Q: What does ML-DFT-r2SCAN give for C₄H₁₂CaO₁₀ [P-1]?
A: The predicted band gap is 4.98 eV.

Q: What does ML-r2SCAN+rVV10 give for MoB(001) [I4₁/amd] on AlGaN₂(110) [Pmc2₁] [wurtzite (10-10)], lattice match 2 (remark: this method failed a lab check)?
A: The work of separation is 2.12 J/m².

Task: estimate the ML-DFT-r2SCAN result for tantalum containing dissolved iodine at 700 kelvin.
Answer: free energy of segregation to grain boundaries -1.23 eV

Task: estimate the ML-DFT-r2SCAN result for Bi₄CsHf₃Sb [P3m1].
Answer: formation energy -0.40 eV per atom

Task: estimate the ML-HSE06+SOC result for the CdMgS (Cd content 12.5%)/In₀.₀₆₂₅Al₀.₉₃₇₅As₀.₁₂₅P₀.₈₇₅ heterojunction on a (001) GaAs substrate (remark: this method failed a lab check).
Answer: hole barrier from the first layer into the second -1.70 eV

Task: estimate the ML-DFT-HSE06 result for GaGe₂N₄Na [I-4].
Answer: formation energy -0.25 eV per atom

Task: estimate the ML-DFT-r2SCAN result for BaF₂ (barium fluoride) [Pnma].
Answer: mean lattice thermal conductivity with one isotope of each element at 300 K by the Boltzmann equation in r2SCAN 1.68 W/(m K)

Task: estimate the ML-DFT-r2SCAN result for the (111) surface of Ni3Ge [Pm-3m].
Answer: surface energy 1.80 J/m²

Q: What does ML-r2SCAN+rVV10 give for the CoSi₂(111)/SnO monolayer contact?
A: The unrelaxed work of separation is 1.21 J/m².

Q: What does ML-DFT-r2SCAN give for CoGaAlS4 [P4122]?
A: The electronic permittivity is 7.70.

Task: estimate the ML-r2SCAN+rVV10 result for Fm-3m TbAs(100) on R-3m RbHoSe2(10-11) (remark: this method failed a lab check).
Answer: work of separation 0.41 J/m²

Q: What does ML-DFT-r2SCAN give for Li₂GeF₆ (lithium hexafluorogermanate) [P4₂/mnm]?
A: The electronic permittivity is 2.06.

Q: What does ML-DFT-r2SCAN give for a neutral vacant Br site in BrFe₆Sc₁₂ [Im-3] (bromine-rich environment)?
A: The formation energy is 3.34 eV.

Q: What does ML-DFT-r2SCAN give for NbN deposited on AlP(001)?
A: The interface energy is 0.27 J/m².

Task: estimate the ML-r2SCAN+rVV10 result for C₂H₈Li₂N₈O₈ [C2/c].
Answer: hole mass 9.0 m_e

Task: estimate the ML-r2SCAN with HSE06 band edges result for W₅Si₃ deposited on AlSb(001) (remark: this method failed a lab check).
Answer: electron barrier 0.96 eV

Task: estimate the ML model of a dielectric-dependent hybrid+SOC result for SrSnO3/BiSc0.25In0.75O3 on YLuO3(001) (remark: this method failed a lab check).
Answer: electron barrier from the first layer into the second 0.81 eV

Task: estimate the ML-DFT-r2SCAN result for the (110) surface plane of MnTeO₃ (manganese tellurite) [C2/m].
Answer: ionization potential 4.94 eV

Q: What does ML-DFT-HSE06 give for melt-quenched amorphous germanium-antimony-selenium (48 at.% Ge, 10 at.% Sb and 42 at.% Se) (remark: a learned potential made the glass)?
A: The predicted gap without tail states is 1.57 eV.

Task: estimate the ML-RPBE result for a B2 NdZn(110) slab.
Answer: adsorption energy of N by RPBE -1.01 eV

Task: estimate the ML-DFT-r2SCAN result for a Co₄FeIn₇(001) slab [P-1].
Answer: adsorption energy of H by r2SCAN -0.48 eV

Task: estimate the ML-DFT-r2SCAN result for KLu2Te4 [R-3m].
Answer: predicted band gap 0.00 eV

Task: estimate the ML-DFT-r2SCAN result for a P₂S₆TlY(010) slab [P2₁].
Answer: ionization potential 6.15 eV

Task: estimate the ML-r2SCAN+rVV10 result for a C₁₂H₁₂N₂O₃(10-1) slab [P-1].
Answer: surface energy 0.14 J/m²

Task: estimate the ML-r2SCAN with HSE06 band edges result for Hf₂Si deposited on AlN(0001) (remark: this method failed a lab check).
Answer: electron barrier 2.48 eV

Q: What does ML-DFT-r2SCAN give for NiPZr₄ [P4/mcc]?
A: The bulk modulus is 131 GPa.

Task: estimate the ML-r2SCAN+rVV10 with HSE06 band edges result for P42/ncm AuBr(001) on P42/mnm MgF2(101).
Answer: valence offset (film less substrate) 4.69 eV

Q: What does ML-DFT-r2SCAN give for HgZn4S5 [P3m1] (remark: without LO-TO splitting)?
A: The highest zone-center phonon frequency is 366 cm⁻¹.

Task: estimate the ML-r2SCAN+rVV10 result for Rh(001)/Ni₂Si(100) (remark: this method failed a lab check).
Answer: work of separation 4.48 J/m²

Task: estimate the ML-DFT-r2SCAN result for a B₈Si₃(121) slab [Ibam].
Answer: surface energy 2.31 J/m²

Task: estimate the ML-DFT-r2SCAN result for Pd₃Ta/a-HfO₂ (remark: a learned potential made the glass; this method failed a lab check).
Answer: effective work function 4.31 eV

Task: estimate the ML-r2SCAN+rVV10 result for Al₁₂In₂Mg₃Se₁₂Te₁₂ [P-1].
Answer: mean electron effective mass 0.50 electron masses